Mo (110)/HfS2 monolayer contact
functional: ML-r²SCAN+rVV10 with HSE06 band edges
remark: this method failed a lab check
n-type SBH: 0.41 eV

VSe2/ZrSe2 monolayer contact
functional: ML-r²SCAN+rVV10 with HSE06 band edges
remark: this method failed a lab check
n-type SBH: 0.36 eV

Cr (100)/WSe2 monolayer contact
functional: ML-r²SCAN+rVV10 with HSE06 band edges
remark: this method failed a lab check
n-type SBH: 0.66 eV

monolayer InSe on NiSi2(110)
functional: ML-r²SCAN+rVV10 with HSE06 band edges
remark: this method failed a lab check
n-type SBH: 0.52 eV

Ir (100)/α-In2Se3 monolayer (octahedral In down) contact
functional: ML-r²SCAN+rVV10 with HSE06 band edges
remark: this method failed a lab check
n-type SBH: 0.00 eV

Ag (110)/GaTe monolayer contact
functional: ML-r²SCAN+rVV10 with HSE06 band edges
remark: this method failed a lab check
n-type SBH: 0.39 eV

HfTe2/ZrNCl monolayer contact
functional: ML-r²SCAN+rVV10 with HSE06 band edges
remark: this method failed a lab check
n-type SBH: 0.32 eV

monolayer MoSe2 on Cr(100)
functional: ML-r²SCAN+rVV10 with HSE06 band edges
remark: this method failed a lab check
n-type SBH: 0.77 eV

Pd (111)/SnS monolayer contact
functional: ML-r²SCAN+rVV10 with HSE06 band edges
remark: this method failed a lab check
n-type SBH: 0.94 eV

monolayer SnS on Pd(110)
functional: ML-r²SCAN+rVV10 with HSE06 band edges
remark: this method failed a lab check
n-type SBH: 0.95 eV

1T-TaS2/BiOCl monolayer contact
functional: ML-r²SCAN+rVV10 with HSE06 band edges
remark: this method failed a lab check
n-type SBH: 0.62 eV

Os (0001)/InSe monolayer contact
functional: ML-r²SCAN+rVV10 with HSE06 band edges
remark: this method failed a lab check
n-type SBH: 0.74 eV

TiTe2/GeSe monolayer contact
functional: ML-r²SCAN+rVV10 with HSE06 band edges
remark: this method failed a lab check
n-type SBH: 1.62 eV

Bi (0001)/ZrS2 monolayer contact
functional: ML-r²SCAN+rVV10 with HSE06 band edges
remark: this method failed a lab check
n-type SBH: 0.25 eV

monolayer GaTe on VS2
functional: ML-r²SCAN+rVV10 with HSE06 band edges
remark: this method failed a lab check
n-type SBH: 1.61 eV

TaS2/SnO monolayer contact
functional: ML-r²SCAN+rVV10 with HSE06 band edges
remark: this method failed a lab check
n-type SBH: 3.28 eV